README: all listed values are machine-learned estimates of what the stated method would give and should not be cited as calculations or measurements. Some random noise has been added.

The best-site segregation energy (interface minus semiconductor interior) that ML-r2SCAN assigns to a single Cr interstitial placed at the Pd (fcc)-on-SiGe(110) interface (remark: an idealized interface) is -2.2 eV.
Property: interface segregation energy; system: the Zn interstitial at the buried interface of NbPtSi (relaxed from COD 1522281)-covered Si(001) (remark: an idealized interface); ML-r2SCAN value: about -1.6 eV.
Within the ML-r2SCAN approximation, the interface segregation energy (referenced to the dopant inside the semiconductor, negative if the best interface site attracts it) for N substituting for Si at the junction of Pb and SiGe(110) (remark: an idealized interface) takes the value -1.8 eV.
Applied to the amorphous Zn0.7Zr0.3O1.3/Si(001) interface with Ga at a site normally held by Si (remark: an idealized interface; a learned potential made the glass), ML-r2SCAN gives the interface segregation energy (lowest-energy interface site minus semiconductor bulk site) as about -0.3 eV.
Q: What is the ML-r2SCAN dopant segregation energy for substitutional S at the interface between Pt2Ge and Si(001) (remark: an idealized interface)? A: -1.87 eV.
Checked the ML-r2SCAN dopant segregation energy (positive if the dopant prefers the semiconductor interior to every interface site) for As occupying one Si site at the interface that Si(110) forms with Ag (remark: an idealized interface) and got -0.79 eV.
The ML-r2SCAN data give the dopant segregation energy (best interface site relative to the semiconductor interior, negative if the interface is preferred) for Sb at a site normally held by Ge at the interface of Ge(001) with an overlayer of NiGe (MnP type) (remark: an idealized interface) as -1.14 eV.
The predicted interface segregation energy (referenced to the dopant inside the semiconductor, negative if the best interface site attracts it) for Zn at a site normally held by Si in the interfacial region of Nb3Ge/Si(001) (remark: an idealized interface), using ML-r2SCAN, is -1.98 eV.
Within ML-r2SCAN, the segregation energy for Ga at a site normally held by Si placed at the Mo3Ga (relaxed from COD 4003990)-on-Si(111) interface (remark: an idealized interface) comes to -1.0 eV.
Estimated interface segregation energy (lowest-energy interface site minus semiconductor bulk site) for interstitial W sitting between the Pt film and the Si(111) surface (remark: an idealized interface) (ML-r2SCAN): -2.76 eV.
Evaluating the interface segregation energy (referenced to the dopant inside the semiconductor, negative if the best interface site attracts it) for the TiAl3/Si(111) interface with the Ag_i defect (remark: an idealized interface) with ML-r2SCAN gives about -2.46 eV.
For one P atom in place of a host Si atom in the interfacial region of ScSn2 (relaxed from COD 2003934)/Si(110) (remark: an idealized interface), we find the ML-r2SCAN segregation energy (dopant energy at the best interface site minus that inside the semiconductor) to be -1.0 eV.
For one Ni atom in an interstitial position where Pb (fcc) meets SiGe(001) (remark: an idealized interface), the segregation energy (energy change on moving the dopant from inside the semiconductor to its most stable interface site) at the ML-r2SCAN level of theory is about -1.13 eV.
